Surrogate-model predictions

- cubic NbC(100)/orthorhombic CoB(110) interface: ML-predicted r²SCAN+rVV10 work of separation W_sep 2.94 J m⁻²
- orthorhombic TiSi(001)/cubic Rb2O(110) interface: ML-predicted r²SCAN+rVV10 (remark: this method failed a lab check: work of separation) work of separation W_sep 1.54 J m⁻²
- trigonal Sm2O2S(0001)/InSe(0001) [P63/mmc] interface: ML-predicted r²SCAN+rVV10 work of separation W_sep 0.41 J m⁻²
- Fm-3m Au(111) on Fm-3m RbI(110): ML-predicted r²SCAN+rVV10 (remark: this method failed a lab check: work of separation) work of separation W_sep 0.45 J m⁻²